Estimated by a model fitted to DFT

Y diffusing interstitially in wurtzite beryllia (q = +3) was studied in estimated r2SCAN, where its migration barrier equals 2.05 eV.
Within estimated HSE06, Pd diffusing interstitially in zincblende gallium(III) antimonide (q = 0) is found to have a migration barrier of 0.31 eV.